Approximate values: calculated results with some random noise added.

The value we adopt for the approximate r²SCAN (Ansatz, on a learned potential's structure, mesh ang: 32) segregation energy per defect of the Ir Σ7(123) GB with S substituted at its most crowded site is 0.10 eV.
Note on crystalline Mo$_3$ZrN$_4$ deposited on a-HfO$_2$, with 4.5 interfacial O atoms per nm² (remark: a learned potential made the glass): unrelaxed W$_{ad}$ with approximate r2SCAN is 4.2 J/m^2.
For Ga in Au at 650 K, we find the approximate r2SCAN segregation free energy at grain boundaries (ΔF$_{seg}$) to be about -0.26 eV.
For Fm-3m PbSe(100) on P42/mnm SnO2(100), we find the approximate r²SCAN+rVV10 with HSE06 band edges valence band discontinuity ΔE$_v$ (positive if higher in the film) to be about 3.32 eV.
The approximate r²SCAN+rVV10 with HSE06 band edges prediction for the valence band discontinuity ΔE$_v$ (positive if higher in the bottom layer) of MgCl$_2$/WS$_2$ bilayer (remark: this method failed a lab check: barrier for holes) is about 3.4 eV.
Entry for Ga substituting for Ge or Si at the interface between Si$_{0.5}$Ge$_{0.5}$ and the Ge(001) substrate (sheet concentration of 1.55×10¹⁴ atoms/cm²) (remark: the alloy is an ordered stand-in): approximate HSE06 partitioning energy (bulk Si$_{0.5}$Ge$_{0.5}$ minus bulk Ge) = 0.3 eV.
Next is B$_\text{Si}$-C$_\text{Si}$ in quartz (SiO$_2$) (P3$_2$21, trigonal) (remark: the host may rearrange around B_Si–C_Si(+1)), where approximate HSE06 puts the donor ionization energy (+1/0) at about 7.1 eV.
Next is Ga$_\text{Al}$-Zr$_\text{Al}$ in wurtzite AlN, where approximate HSE06 puts the binding energy of the complex (energy released on pairing) for neutral defects at -0.16 eV.
The approximate HSE06 functional places the binding energy of the complex (energy released on pairing) for neutral defects for Mg on Si's site next to a vacancy of N in beta-Si3N4 (P63/m) at 5.08 eV.
Within approximate HSE06, the binding energy of the complex (energy released on pairing) for (N$_\text{C}$-V$_\text{C}$) (q = +1) formed from N$_\text{C}$ (q = +1) + V$_\text{C}$ (q = 0) for N$_\text{C}$-V$_\text{C}$ in 4H-SiC comes to 0.0 eV.
The table lists the approximate r2SCAN E$_f$^vac for the cobalt–vacancy pair moving on the ruthenium sublattice in Ru (P6$_3$/mmc, hexagonal, hcp) as about 3.1 eV.
The approximate r2SCAN segregation energy from bulk Si$_{0.5}$Ge$_{0.5}$ for Te in place of Ge or Si at the interface of Si0.5Ge0.5 on Si(110) (0.6×10¹⁴ per cm²) (remark: the alloy is an ordered stand-in) is 0.0 eV.
Approximate HSE06 predicts the binding energy of the complex (energy released on pairing) for (Au$_\text{Si}$-Na$_\text{i}$) (q = 0) formed from Au$_\text{Si}$ (q = -1) + Na$_\text{i}$ (q = +1) for Au$_\text{Si}$-Na$_\text{i}$ in Si-I to be 0.4 eV.
The entry for PbTiO3/PbHf0.25Ti0.75O3 on PbTiO3(001) records the approximate dielectric-dependent hybrid with spin–orbit coupling valence band discontinuity ΔE$_v$ (positive if higher in the first layer) as -0.19 eV.
Note on I4/mmm Cs2HgO2(001) on P42/mnm MgF2(100): conduction band discontinuity ΔE$_c$ (positive if higher in the film) with approximate r²SCAN+rVV10 with HSE06 band edges is 2.04 eV.
For the conduction band discontinuity ΔE$_c$ (positive if higher in the top layer) of PbI$_2$/MoSe$_2$ bilayer, approximate r²SCAN+rVV10 with HSE06 band edges yields about -0.72 eV.
Density functional theory with approximate HSE06 puts the transition level (+2/0) above E$_v$ for Si on Ga's site next to Sn on Ga's site in InGaZnO4 (P2/m, an ordered alloy) (remark: at or just beyond a band edge in HSE06) at 3.19 eV.
